Output of a DFT surrogate for known or invented materials (not first-principles results):

At the ML-r2SCAN+U level, In2Fe6CoSnIr3O24 (R3) shows an estimated band gap volume deformation potential of 0.78 eV.